Q: What does ML-r2SCAN+rVV10 give for CdZnPBr (space group #24)?
A: The hole mass is 0.89 m_e.

Task: estimate the ML-r2SCAN+U result for NiWO4 (space group #63).
Answer: hole mass 2.81 m_e